Estimates for ideal, clean interfaces

trigonal ZrS2(0001) deposited on rhombohedral YI3(0001)
functional: surrogate r²SCAN+rVV10
ideal work of separation (W_sep): 0.21 J/m^2

tetragonal MoSi2(101) deposited on orthorhombic InVO4(010)
functional: surrogate r²SCAN+rVV10
remark: this method failed a lab check: work of separation
ideal work of separation (W_sep): 1.72 J/m^2